# Machine-learning estimates (not first-principles results)

## ScTiN₂ [R-3m]
ML-r²SCAN results
direction-averaged coefficient of linear thermal expansion (CLTE) at 300 K: 7 ppm/°C

## Ti₂AlN [R3m], neutral missing Ti atom, Ti-rich
ML-r²SCAN results
ΔEf: 3.6 eV

## interface between CdZr and a-Al₂O₃, with 7 interfacial O atoms per nm²
ML-r²SCAN results
remark: a learned potential made the glass; this method failed a lab check
gate electrode EWF: 4.1 eV

## orthorhombic Mg₂SiO₄(100) with a cubic TiN(100) overlayer
ML-r2SCAN+rVV10 with HSE06 band edges results
remark: this method failed a lab check
n-type Schottky barrier height: 2.2 eV

## amorphous Al-Si-Bi-O (cation ratio Al:Si:Bi = 67:26:7)
ML-r²SCAN results
remark: a learned potential made the glass
zero-frequency dielectric constant: 8

## interface between crystalline NbC and a-SiO₂
ML-r²SCAN results
remark: a learned potential made the glass; this method failed a lab check
gate electrode EWF: 4.1 eV

## Fe4C [Cmmm], (131) surface
ML-RPBE results
CO adsorption energy using the revised PBE functional of Hammer, Hansen and Nørskov: -1.6 eV

## As(01-12) contact to 1L-PtTe₂
ML-r2SCAN+rVV10 results
unrelaxed work of separation W_sep: 0.4 J m-2

## gold containing dissolved arsenic at 600 kelvin
ML-r²SCAN results
grain boundary segregation free energy: -0.4 eV

## Zr₁₁B₂Sb₆Ru₅ [P4/mmm], B_Zr + Zr_B antisite pair, charge: 0
ML-r²SCAN results
site-exchange energy for two neighboring atoms: 4.6 eV

## Li₄La₂TeN₃(001) surface [P2₁2₁2₁]
ML-r²SCAN results
ionization potential: 3.1 eV

## amorphous Al58Hf23Fe19 oxynitride with 50% N
ML-r2SCAN+rVV10 results
remark: a learned potential made the glass
formation energy per atom: -2.2 eV per atom

## interface between largely disordered Zr₃Rh and a-HfSiO₄
ML-r²SCAN results
remark: a learned potential made the glass; this method failed a lab check
gate electrode EWF: 3.9 eV

## Cu₄Zn₃Ga₂ [R-3m]
ML-r2SCAN+rVV10 results
K0: 126 GPa

## ZnGaAsS [R3m], Co replacing Ga
ML-r2SCAN with HSE06 band edges results
remark: further charges may be stable
(-1/0) defect level above the top of the valence band: 0.3 eV

## a-Ge₀.₇Si₀.₃Te₂ on a GaN substrate
ML-r2SCAN with hybrid band edges results
remark: a learned potential made the glass; this method failed a lab check
CBO (insulator relative to the semiconductor): 0.8 eV